Values estimated by a neural network for known or invented materials

When BaSrAuGa (Amm2) is calculated with ML-DFT (r2SCAN), the absorption cross section per unit volume of a small sphere in water from 400 to 700 nm is 32 μm²/μm³.